Output of a DFT surrogate for materials that may not exist.

We ran ML-r²SCAN+U on MnVO$_4$·H$_2$O (C2/c) (absolute temperature 300 K) and found that its isotopically pure lattice thermal conductivity is 4.6 W/(m K). When BeHg2S3 (Cmc21) (temperature: 300) is calculated with ML-r2SCAN, the mean lattice thermal conductivity with one isotope of each element at 300 K by the Boltzmann equation in r2SCAN is 0.84 W/(m K). When RbSc(CO3)2 (R-3) is calculated with ML-r2SCAN, the mean lattice thermal conductivity with one isotope of each element at 300 K by the Boltzmann equation in r2SCAN is 1.65 W/(m K). We ran ML-r²SCAN+rVV10 on Au$_8$S$_{16}$Sc$_7$Y (R$\bar{3}$m) and found that its mean lattice thermal conductivity with one isotope of each element at 300 K by the Boltzmann equation in r2SCAN is 2.57 W/(m K). When AgIn$_3$Se$_{14}$Y$_6$ (P3) (temperature: 300) is calculated with ML-r2SCAN, the mean lattice thermal conductivity with one isotope of each element at 300 K by the Boltzmann equation in r2SCAN is 0.53 W/(m K). We ran ML-r²SCAN+U on Mg$_3$Mn$_2$O$_{12}$Ti$_2$Zn (C2) (absolute temperature 300 K) and found that its isotopically pure lattice thermal conductivity is 9.4 W/(m K). When As$_4$BeGe$_2$Mg (I$\bar{4}$) is calculated with ML-r2SCAN, the mean lattice thermal conductivity with one isotope of each element at 300 K by the Boltzmann equation in r2SCAN is 22.8 W/(m K). We ran ML-r2SCAN on CaLa$_2$Te$_4$ (I$\bar{4}$2d) and found that its mean lattice thermal conductivity with one isotope of each element at 300 K by the Boltzmann equation in r2SCAN is 0.92 W/(m K). When Sr2ScB2Sb3O12 (P-1) is calculated with ML-r2SCAN, the mean lattice thermal conductivity with one isotope of each element at 300 K by the Boltzmann equation in r2SCAN is 2.04 W/(m K). When B$_2$LaO$_6$Y (Pmc2$_1$) (temperature: 300) is calculated with ML-r2SCAN, the mean lattice thermal conductivity with one isotope of each element at 300 K by the Boltzmann equation in r2SCAN is 2.51 W/(m K). We ran ML-r²SCAN+rVV10 on AgNSc$_2$Te$_2$ (I$\bar{4}$m2) and found that its mean lattice thermal conductivity with one isotope of each element at 300 K by the Boltzmann equation in r2SCAN is 1.79 W/(m K). When Al$_2$Cr$_3$LaMg$_2$S$_{11}$ (P$\bar{1}$) (absolute temperature 300 K) is calculated with ML-r2SCAN, the isotopically pure lattice thermal conductivity is 3.6 W/(m K). We ran ML-r2SCAN on Bi$_3$O$_7$V (Ccc2) (absolute temperature 300 K) and found that its isotopically pure lattice thermal conductivity is 0.99 W/(m K). When Li$_5$Se$_4$ (C2/m) (absolute temperature 300 K) is calculated with ML-r2SCAN, the isotopically pure lattice thermal conductivity is 1.64 W/(m K). We ran ML-r2SCAN on AlCrGd$_3$S$_7$ (P2/c) (absolute temperature 300 K) and found that its isotopically pure lattice thermal conductivity is 1.21 W/(m K). When GaO (R$\bar{3}$m) is calculated with ML-r²SCAN+D4, the mean lattice thermal conductivity with one isotope of each element at 300 K by the Boltzmann equation in r2SCAN is 37 W/(m K).